A fitted model's guesses for materials that may not exist:

Compound, Symmetry, Method, Surface energy [J/m2]
SrMgAg2Ge(031) slab, "Imm2, orthorhombic", ML-r2SCAN, 0.8